Surrogate-model predictions

| Formula | Symmetry | Case | Theory | Remark | Result |
|---|---|---|---|---|---|
| polar orthorhombic hafnium(IV) oxide | Pca2_1, orthorhombic | lithium–nitrogen complex (Li_Hf–N_O) | ML-predicted HSE | shallow levels aren't counted | transition level above valence band (+2/+1) 1.73 eV |
| hexagonal boron nitride | - | strontium–hydrogen complex (Sr_B–H_i) | estimated HSE | shallow levels aren't counted | transition level above valence band (0/-1) 4.53 eV |
| wurtzite aluminium nitride | P6_3mc, hexagonal | tin–nickel complex (Sn_Al–Ni_i) | estimated HSE | - | binding energy (positive if they attract) (Sn_Al(-1) + Ni_i(0) → Sn_Al–Ni_i(-1)) 0.73 eV |
| GaAs | F-43m | Hf migration by the interstitial mechanism, zinc-blende, charge 0 | ML-estimated r²SCAN | - | migration barrier 1.58 eV |
| zincblende SiGe | - | tin-for-germanium substitution complexed with the vanadium interstitial, chemically ordered alloy | ML-estimated HSE | - | binding energy (positive if they attract) (Sn_Ge(0) + vanadium_i(+2) → Sn_Ge–vanadium_i(+2)) 0.14 eV |
| orthorhombic disilicon dinitride oxide | - | interstitial vanadium diffusion, charge state +1 | ML-predicted r²SCAN | - | migration barrier 0.48 eV |
| cubic boron monoarsenide | - | sodium–oxygen complex (Na_B–O_i) | estimated HSE | - | binding energy (positive if they attract) (Na_B(-2) + O_i(0) → Na_B–O_i(-2)) 0.48 eV |
| hexagonal La2O3 | P-3m1 | Na on La's site next to Ti on La's site | ML-HSE | - | binding energy (positive if they attract) (Fermi level at the conduction band's bottom) 0.01 eV |
| zircon-type ZrSiO4 | - | potassium–zinc complex (K_Zr–Zn_Si) | estimated HSE | shallow levels aren't counted | transition level below conduction band (-4/-5) 3.51 eV |
| wurtzite gallium mononitride | P6_3mc, hexagonal | hafnium–manganese complex (Hf_Ga–Mn_Ga) | surrogate HSE | - | binding energy (positive if they attract) (Hf_Ga(+1) + Mn_Ga(-1) → Hf_Ga–Mn_Ga(0)) 0.62 eV |
| CdTe | F-43m | Mo migration by the interstitial mechanism, zinc-blende, charge +2 | ML-HSE | - | migration barrier 0.92 eV |
| CuAu-I ordered GaInAs2 | P-4m2, tetragonal | tantalum–hydrogen complex (Ta_In–H_i), chemically ordered alloy | estimated HSE | - | binding energy (positive if they attract) (Ta_In(+2) + H_i(+1) → Ta_In–H_i(+3)) -0.51 eV |